{"compound": "a-Si-Mg-O-N (cation ratio Si:Mg = 80:20, N/(N+O) = 0.42)", "method": "ML-r²SCAN with HSE06's shift", "remark": "a learned potential made the glass; this method failed a lab check", "predicted Tauc bandgap Eg [eV]": 5.27}
{"compound": "a-Al0.42La0.29Si0.29Ox", "method": "ML-r²SCAN+rVV10", "remark": "a learned potential made the glass", "Young's modulus of elasticity [GPa]": 89}
{"compound": "C3H7FeN2Nb2S", "space_group": "P-1", "method": "ML-r²SCAN+rVV10", "incompressibility [GPa]": 28.3}
{"compound": "P4/mmm CoPt(100) on Fd-3m C(111)", "method": "ML-r²SCAN+rVV10", "remark": "this method failed a lab check", "work of separation W_sep [J/m2]": 5.12}
{"compound": "Sc2Pd4InAu", "space_group": "R-3m", "method": "ML-r2SCAN", "G-modulus [GPa]": 32.8}
{"compound": "TlC6OF5", "space_group": "P-1", "method": "ML-r²SCAN+rVV10", "predicted VBM–CBM gap [eV]": 2.87}
{"compound": "Ba in the Pd matrix (T = 450 K)", "method": "ML-r2SCAN", "grain boundary segregation free energy [eV]": -1.49}
{"compound": "InP(100)/Nb3Sn interface", "method": "ML-r2SCAN", "energy per unit interface area [J/m2]": -0.07}
{"compound": "cubic ZrOS(110)/tetragonal HfO2(100) interface", "method": "ML-r²SCAN+rVV10", "remark": "this method failed a lab check", "work of separation W_sep [J/m2]": 1.93}
{"compound": "amorphous As81Y19 oxide", "method": "ML-r2SCAN", "remark": "a learned potential made the glass", "ΔE_form [eV per atom]": -2.15}
{"compound": "Si1−xGex (x = 0.875)/AlxGa1−xAs (x = 0.5) heterojunction (substrate: In0.25Ga0.75As(110))", "method": "ML-HSE06 + spin-orbit coupling", "remark": "this method failed a lab check", "Ev(Si0.125Ge0.875) - Ev(Al0.5Ga0.5As) [eV]": 0.84}
{"compound": "CuCo4", "space_group": "R-3m", "method": "ML-r2SCAN", "predicted VBM–CBM gap [eV]": 0.00}